ML-DFT (r2SCAN) predicts that Sc5Ru4Al in P4/mmm, tetragonal has an average acoustic velocity of 3.34 km/s.
ML-DFT (r2SCAN) predicts that Ba2MgInGe4IrRu in I-4m2 has a bulk resistivity × electron mean free path of 24.8 ×10⁻¹⁶ Ω m².